Machine-learning estimates, not calculations

formula, symmetry, system, method, migration barrier [eV]
diamond-cubic Si, -, "In_i diffusion, charge state +3", ML-r2SCAN meta-GGA, 1.22
α-quartz GeO2, -, "B_i diffusion, charge state +1", ML-predicted r2SCAN meta-GGA, 1.76
ZrO2, P42/nmc, "In migration by the interstitial mechanism, tetragonal, charge +1", surrogate r2SCAN meta-GGA, 1.39
garnet Y3Al5O12, -, "diffusion of O-site C via O vacancies, charge state 0", ML-r2SCAN meta-GGA, 1.9
zinc-blende GaP, -, "interstitial vanadium diffusion, charge state +1", ML-estimated r2SCAN meta-GGA, 1.04
zinc-blende ZnTe, -, "Co_i diffusion, charge state +2", estimated r2SCAN meta-GGA, 0.47
4H-SiC, -, "Co_i diffusion, charge state +1", ML-estimated r2SCAN meta-GGA, 2.23
CdTe, F-43m, "Cr migration by the interstitial mechanism, zinc-blende, charge +2", ML-r2SCAN meta-GGA, 0.66
zinc-blende InP, -, "diffusion of P-site Cl via P vacancies, charge state -1", ML-predicted HSE06 hybrid DFT, 2.31
diamond-cubic C, -, "diffusion of C-site As via C vacancies, charge state -1", ML-r2SCAN meta-GGA, 8.43
bixbyite In2O3, -, "diffusion of In-site Mn via In vacancies, charge state -1", ML-r2SCAN meta-GGA, 2.55
wurtzite AlN, -, "Pd_i diffusion, charge state +2", ML-predicted HSE06 hybrid DFT, 1.55
TiO2, I41/amd, "Mo migration by the interstitial mechanism, anatase, charge +3", ML-estimated r2SCAN meta-GGA, 1.48
ZrSiO4, I41/amd, "Ag migration by the interstitial mechanism, zircon-type, charge +2", ML-estimated r2SCAN meta-GGA, 0.31
diamond-cubic Ge, -, "Hf_i diffusion, charge state +2", surrogate r2SCAN meta-GGA, 1.46
GaAs, F-43m, "Sc migration by the interstitial mechanism, zinc-blende, charge +1", estimated r2SCAN meta-GGA, 1.39
Ir, Fm-3m, "Re migration by the vacancy mechanism, fcc, on Ir's site, paired with a vacancy of Ir", estimated r2SCAN meta-GGA, 2.54
SiO2, P3221, "N migration by the interstitial mechanism, α-quartz, charge +1", ML-r2SCAN meta-GGA, 1.45
zinc-blende ZnS, -, "Mo_i diffusion, charge state +1", ML-r2SCAN meta-GGA, 0.95
ordered zinc-blende SiGe, -, "Co_i diffusion, charge state +2", ML-r2SCAN meta-GGA, 0.6
BeO, P63mc, "W migration by the interstitial mechanism, wurtzite, charge +2", ML-estimated HSE06 hybrid DFT, 2.25
WS2, P63/mmc, "Cu migration by the interstitial mechanism, bulk 2H, charge +2", estimated r2SCAN meta-GGA, 0.61
InGaAs2, P-4m2, "Pd migration by the interstitial mechanism, ordered zinc-blende, charge +1", estimated r2SCAN meta-GGA, 0.21
LaAlO3, R-3c, "Zr migration by the interstitial mechanism, rhombohedral, charge +4", ML-r2SCAN meta-GGA, 2.87